Ta2ZrPd4Si4 (Immm) | ML-r2SCAN meta-GGA | plasma energy: 2.11 eV
Gd2MgPtO6 (P2_1/c), V_O | ML-HSE06 hybrid DFT (remark: further charges may be stable) | transition level ε(+1/0) measured from the VBM: 1.25 eV
BaDyB3O7 (Cmm2) | ML-r²SCAN, quasi-harmonic to first order | mean linear thermal expansion coefficient at room temperature from r2SCAN: 6.9 10⁻⁶/K
GaP/AlN interface on GaAs(001) | ML-HSE06 + spin-orbit coupling (remark: this method failed a lab check) | valence band offset ΔE_v (positive if lower in AlN): 1.46 eV
K3InF6 (Pn-3) | ML-HSE06 hybrid DFT | electronic contribution to the dielectric constant: 1.90
a-Si0.54Al0.24Nb0.22O1.99 | ML-r2SCAN meta-GGA (remark: a learned potential made the glass) | total dielectric constant (electronic + ionic): 6.32
MnNiRhAu (I-4m2) | ML-r2SCAN meta-GGA | predicted electronic band gap: 0.00 eV
CdGeAs2 (101) on a LaCuO2 (01-12) substrate | ML-r²SCAN+rVV10 (remark: this method failed a lab check) | ideal work of separation (W_sep): 0.63 J/m²
LiAgGe (P6_3/mmc), (10-12) surface plane | ML-r2SCAN meta-GGA | surface energy γ: 0.56 J/m²
CdSe/In0.1875Al0.8125As0.375Sb0.625 on ZnTe(001) | ML-HSE06 + spin-orbit coupling (remark: this method failed a lab check) | valence band offset ΔE_v (positive if lower in In0.1875Al0.8125As0.375Sb0.625): -1.04 eV
a-Ge35Nb18Se47 | ML-r²SCAN+rVV10 (remark: a learned potential made the glass) | elastic modulus: 38.1 GPa
alpha-Li5AlO4, H_i, optimal growth conditions for forming the defect | ML-r²SCAN with HSE06 band edges (remark: further charges may be stable) | ΔH_f (E_F = E_VBM + E_g/2): 1.53 eV